Machine-learning estimates for real and hypothetical materials (not calculations)

We ran ML-r²SCAN on the (110) surface of Zr3BiTe (zirconium bismuth telluride) (#129) and found that its vacuum work function is 3.69 eV.